{"compound": "Tb3AuSnS7", "space_group": "P63", "system": "gold-on-terbium antisite", "method": "ML-r2SCAN with HSE06 band edges", "remark": "further charges may be stable; 4f levels left out", "acceptor level (-/0) above E_v [eV]": 0.73}
{"compound": "YAgTeS", "space_group": "P21/c", "system": "H_i", "method": "ML-r2SCAN with HSE06 band edges", "remark": "further charges may be stable", "acceptor level (-/0) above E_v [eV]": 0.68}
{"compound": "AgScSe2", "space_group": "P-3m1", "system": "As on Se's site", "method": "ML-r2SCAN with HSE06 band edges", "remark": "further charges may be stable", "acceptor level (-/0) above E_v [eV]": 0.11}
{"compound": "NaTmMgTe3", "space_group": "Cmcm", "system": "Vac_Na", "method": "ML-DD-RSH-CAM", "remark": "further charges may be stable; 4f levels left out", "acceptor level (-/0) above E_v [eV]": 0.10}
{"compound": "magnesium ditelluride", "space_group": "P21/c", "system": "Vac_Mg", "method": "ML-r2SCAN+rVV10 with HSE06 band edges", "remark": "further charges may be stable", "acceptor level (-/0) above E_v [eV]": 0.32}
{"compound": "alpha-germanium(IV) nitride", "system": "Si_N", "method": "ML-r2SCAN with HSE06 band edges", "remark": "further charges may be stable", "acceptor level (-/0) above E_v [eV]": 2.59}
{"compound": "calcium zirconium oxide", "space_group": "Pnma", "system": "Si_Zr", "method": "ML-DD-RSH-CAM", "remark": "further charges may be stable", "acceptor level (-/0) above E_v [eV]": 6.22}
{"compound": "MgBeSe2", "space_group": "Pna21", "system": "Vac_Se", "method": "ML-r2SCAN with HSE06 band edges", "remark": "further charges may be stable", "acceptor level (-/0) above E_v [eV]": 3.51}
{"compound": "In2Te3", "space_group": "I41md", "system": "Pm on In's site", "method": "ML-r2SCAN+rVV10 with HSE06 band edges", "remark": "further charges may be stable; 4f levels left out", "acceptor level (-/0) above E_v [eV]": 1.81}
{"compound": "SrY2Si3O10", "space_group": "P-1", "system": "Ba_O", "method": "ML-r2SCAN with HSE06 band edges", "remark": "further charges may be stable", "acceptor level (-/0) above E_v [eV]": 5.56}
{"compound": "Sr4RhTaO8", "space_group": "Cmmm", "system": "Pd_Ta", "method": "ML-HSE06", "remark": "further charges may be stable", "acceptor level (-/0) above E_v [eV]": 0.64}